# Approximate values from a learned model for real and hypothetical materials

[ML-r²SCAN] Sc2Ti2Sb2N (No. 139): predicted band gap = 0.0 eV
[ML-r2SCAN+rVV10 with HSE06 band edges] La2O3(0001)–Pd(001) interface: electron barrier = 2.8 eV
[ML-r²SCAN] SrGa2O4 (No. 36), 300 K: isotopically pure lattice thermal conductivity = 2.5 W/(m K)
[ML-r2SCAN+rVV10] film of orthorhombic BaSiN2(010) on rutile IrO2(110) (remark: this method failed a lab check): work of separation = 1.3 J/m²
[ML-r²SCAN] RbCdF3 (No. 67), 300 K: isotopically pure lattice thermal conductivity = 1.3 W/(m K)
[ML-r²SCAN] ScCrN3(100) slab (No. 40), from the bulk band edges: ionization potential = 5.2 eV
[ML-r2SCAN+U] Ba2MoF8 (C2/m): hole mass = 21 m_e
[ML-r2SCAN+rVV10 with HSE06 band edges] tetragonal SrS2(001) covered by tetragonal TaO2(100) (remark: this method failed a lab check): electron barrier = 1.6 eV
[ML-HSE06 + spin-orbit coupling] In0.3125Al0.5625Ga0.125N/In0.1875Al0.25Ga0.5625N heterojunction grown on GaN(0001) (remark: this method failed a lab check): electron barrier from the first layer into the second = 0.1 eV
[ML-r²SCAN] Y6VSb2 (No. 189): formation energy = -0.6 eV/atom
[ML-HSE] GeSi7 (No. 215), Al_Ge (remark: further charges may be stable): transition level above valence band (0/-1) = 0.0 eV
[ML-r²SCAN] Y3Ga4Si2PtRh2 (No. 63): formation energy = -1.0 eV/atom
[an ML model of a dielectric-dependent hybrid + spin-orbit coupling] KTa0.5Sb0.5O3/LaAl0.5Sc0.5O3 heterojunction grown on BiLuO3(001) (remark: this method failed a lab check): hole barrier from the first layer into the second = -0.2 eV
[ML-r²SCAN] Na3TcO4 (P2/c) (remark: without LO-TO splitting): highest zone-center phonon = 712 cm-1
[ML-r²SCAN] Au2InTe (No. 187): resistivity at 300 K = 23 μΩ cm
[an ML model of a dielectric-dependent hybrid + spin-orbit coupling] CaHfO3/Ca0.5Pb0.5ZrO3 heterojunction grown on BiInO3(001) (remark: this method failed a lab check): electron barrier from the first layer into the second = -1.0 eV
[ML-r²SCAN] Mn3As(001) slab (No. 63): adsorption energy of H by r2SCAN = -0.5 eV
[ML-r2SCAN+rVV10] film of fcc Al(110) on cubic AuZn(110) (remark: this method failed a lab check): work of separation = 2.1 J/m²
[ML-r²SCAN] Zr2OsCoSb2(101) slab (No. 115): surface energy = 1.7 J/m2
[an ML model of a dielectric-dependent hybrid + spin-orbit coupling] PbHfO3/AgNbO3 on KTaO3(001) (remark: this method failed a lab check): electron barrier from the first layer into the second = -0.8 eV
[ML-r2SCAN+rVV10] SiO2-SrO-Y2O3 glass (molar ratio 64.2:32.1:3.6) (remark: a learned potential made the glass): density = 3.3 g/cm³
[ML-r²SCAN] Cr3Ge on AlP(001): interface energy = 1.7 J/m²
[ML-HSE] Ag2ZnSnS4 (No. 82), V_Ag (remark: further charges may be stable): transition level above valence band (0/-1) = 0.1 eV
[ML-r2SCAN+rVV10 with HSE06 band edges] tetragonal ZnSnAs2(100)/trigonal SiO2(10-11), lattice match 3: valence offset (film less substrate) = 4.0 eV
[ML-r2SCAN+rVV10] C6H14Cl4N2Pd (No. 2): electron effective mass = 5 m_e
[ML-r²SCAN] Hf2AuSb3 (No. 115): bulk modulus = 105 GPa
[ML-r2SCAN with hybrid band edges] amorphous Lu0.6In0.4O1.29N0.14 on 4H-SiC (remark: a learned potential made the glass; this method failed a lab check): electron barrier = -1.3 eV
[ML-DD-RSH-CAM] Mg2VN3 (No. 36), H_i (remark: further charges may be stable): transition level above valence band (+1/0) = 2.1 eV
[ML-r2SCANh] Ba3Er4O9 (No. 155) (remark: without LO-TO splitting): highest zone-center phonon = 695 cm-1
[ML-r²SCAN] Li7Ge2BO9 (No. 2): hole mass = 9 m_e
[ML-r2SCAN+rVV10] Ga2O3-ZnO-In2O3-SiO2 glass (molar ratio 42.7:36.6:9.9:10.7) (remark: a learned potential made the glass): Young's modulus = 103 GPa
[ML-r2SCAN+rVV10 with HSE06 band edges] P6422 TaSi2(10-10) on R-3m Bi2GeTe4(0001) (remark: this method failed a lab check): electron barrier = -0.4 eV